Machine-learning estimates for known or invented materials (not first-principles results)

Calculations on V on Ga2AsP(110) with ML-DFT (r2SCAN) yield a specific interface energy γ$_{i}$ of 0.1 J m-2.
With ML-hybrid DFT (HSE06), we obtain for monoclinic GdZn$_{2}$O$_{4}$ in C2/c, no. 15 an estimated energy band gap of 2.4 eV.
Calculations on Hf2Cu on O-terminated diamond(001) with ML-DFT (r2SCAN) yield a specific interface energy γ$_{i}$ of -5.7 J m-2.
With ML-hybrid DFT (HSE06), we obtain for trigonal HfInCu$_{13}$P$_{9}$Se$_{13}$N$_{2}$ in P3, no. 143 an estimated energy band gap of 0.2 eV.
Calculations on monoclinic Mg$_{7}$ZrGa$_{6}$CuAg$_{9}$ in Cm, no. 8 with ML-DFT (r2SCAN) yield an incompressibility of 80 GPa.
With ML-DFT (r2SCAN), we obtain for rhombohedral Bi$_{6}$O$_{8}$Se in R$\bar{3}$, no. 148 a low-frequency dielectric constant of 33.
Calculations on the NbZn$_{3}$/In$_{2}$AsP(110) contact with ML-r²SCAN with HSE06 band edges (remark: this method failed a lab check) yield an n-type Schottky barrier height of -0.1 eV.
Calculations on a MoC(10$\bar{1}$0) contact to AcBr$_{3}$(10$\bar{1}$1) with ML-r²SCAN+rVV10 with HSE06 band edges (remark: this method failed a lab check) yield an n-type Schottky barrier height of 2.6 eV.
With ML-DFT (r2SCAN), we obtain for tetragonal CeCuSb$_{2}$ in P4/nmm, no. 129 a plasma energy ħω_p of 3.5 eV.
Calculations on Ca2ZnBiN in P4/mmm with ML-DFT-PBEsol yield an incompressibility of 65 GPa.
Calculations on cubic GaSi$_{64}$ in P$\bar{4}$3m, no. 215 with ML-DFT-PBEsol yield a rigidity modulus of 51 GPa.
Calculations on monoclinic Th$_{3}$PoO$_{8}$ in Cm, no. 8 with ML-DFT (r2SCAN) yield an effective hole mass of 2.4 m0.
Calculations on P-3m1 La2O3(0001) on I-42d CuGaS2(110) with ML-r²SCAN+rVV10 with HSE06 band edges yield a VBO (La$_{2}$O$_{3}$ relative to CuGaS$_{2}$) of -1.9 eV.
Calculations on Na4AlNH4 in Imm2 with ML-DD-RSH-CAM with spin-orbit coupling yield an estimated energy band gap of 4.6 eV.
With ML-r²SCAN+rVV10, we obtain for rhombohedral Mn$_{2}$VS$_{3}$ in R$\bar{3}$m, no. 166 a m$_{e}$* of 1.7 m0.
Calculations on Al$_{x}$Ga$_{1-x}$Sb (x = 0.9375)/In$_{0.0625}$Al$_{0.9375}$As$_{0.5625}$Sb$_{0.4375}$, (001) orientation, at the in-plane lattice constant of GaSb with ML-HSE06 + spin-orbit coupling (remark: this method failed a lab check) yield a CBO (In$_{0.0625}$Al$_{0.9375}$As$_{0.5625}$Sb$_{0.4375}$ relative to Al$_{0.9375}$Ga$_{0.0625}$Sb) of -0.3 eV.